1. LiAuF4 in #140, substitutional S on the F site, in the growth that favours it most: ML-r2SCAN with HSE06 band edges (remark: further charges may be stable) formation energy with Fermi level at valence band top (charge +1) 3.16 eV
2. LiBe2GaS4 in I-4, Bi on Be's site, in the growth that favours it most: ML-r2SCAN with HSE06 band edges (remark: further charges may be stable) formation energy with Fermi level at valence band top (charge +1) -0.26 eV
3. MgZnS2 in #26, substitutional Ge on the Zn site, in the growth that favours it most: ML-r2SCAN with HSE06 band edges (remark: further charges may be stable) formation energy with Fermi level at valence band top (charge +1) -0.53 eV
4. BaLaAuTeSe2 in #63, substitutional N on the Te site, in the growth that favours it most: ML-r2SCAN+rVV10 with HSE06 band edges (remark: further charges may be stable) formation energy with Fermi level at valence band top (charge +1) 4.22 eV